Rough figures, taken from calculations and perturbed at random

[approximate HSE06] zinc-blende GaP, O_P-O_P pair: equilibrium binding energy at the valence band's top = -0.11 eV
[approximate HSE06] zircon-type ZrSiO4, vacancy left by a missing Si atom in the first coordination shell of H at an interstitial site (remark: v_Si can rearrange into a lower defect): equilibrium binding energy at the host's own trapped electron's level = 0.13 eV